Estimates from a network trained on simulations for materials that may not exist.

* CuGa<sub>2</sub>LiS<sub>4</sub> (I-42m, tetragonal), missing S atom (v<sub>S</sub>): ML-r2SCAN with HSE06 band edges (remark: further charges may be stable) acceptor ionization energy (0/1-) 1.96 eV
* In0.6875Al0.3125P/In0.5625Ga0.4375P on GaP(110): ML-HSE06+SOC (remark: this method failed a lab check) valence band lineup (In<sub>0.6875</sub>Al<sub>0.3125</sub>P measured from In<sub>0.5625</sub>Ga<sub>0.4375</sub>P) -0.08 eV
* In<sub>0.125</sub>Ga<sub>0.875</sub>As<sub>0.625</sub>Sb<sub>0.375</sub>/ZnSe heterojunction on AlAs(001): ML-HSE06+SOC (remark: this method failed a lab check) valence band lineup (In<sub>0.125</sub>Ga<sub>0.875</sub>As<sub>0.625</sub>Sb<sub>0.375</sub> measured from ZnSe) 1.51 eV
* B<sub>2</sub>Ba<sub>3</sub>N<sub>4</sub> (Pnnm, orthorhombic), missing Ba atom (v<sub>Ba</sub>), in the growth limit that most favours this defect: ML-r2SCAN with HSE06 band edges (remark: further charges may be stable) E<sub>form</sub> (E<sub>F</sub> at midgap) 2.91 eV
* DyMnSb (F-43m): ML-r2SCAN meta-GGA (remark: 4f levels left out) estimated band gap E<sub>g</sub> 0.00 eV
* BeHfNiS<sub>4</sub> (Pnma, orthorhombic): ML-r2SCAN+rVV10 electron effective mass 1.03 m_e
* C<sub>5</sub>Nb<sub>4</sub>Ta<sub>2</sub> (C2/m, monoclinic), (11-1) slab: ML-r2SCAN meta-GGA work function Φ 3.53 eV
* Au<sub>3</sub>Zn/β-Ga<sub>2</sub>O<sub>3</sub>(001) Schottky contact: ML-r2SCAN meta-GGA interface energy 1.11 J/m^2
* Pt<sub>12</sub>Zn<sub>5</sub> (P4/n, tetragonal): ML-r2SCAN meta-GGA estimated band gap E<sub>g</sub> 0.00 eV
* AuIr gate on a-Al<sub>2</sub>O<sub>3</sub>, with 2 interfacial O atoms per nm²: ML-r2SCAN meta-GGA (remark: a learned potential made the glass) unrelaxed work of adhesion 1.46 J/m^2
* FeSi15H14 (P3), Mn on Fe's site: an ML model of the study of a defect (r2SCAN+rVV10, against HSE06's band edges) (remark: further charges may be stable) ΔE<sub>f</sub> of the defect at midgap under optimal growth conditions for its formation -0.23 eV
* Hf3Co8Zn (R3m), Hf migration by the vacancy mechanism, path: the easiest: ML-r2SCAN on a learned potential's paths E<sub>m</sub> 1.37 eV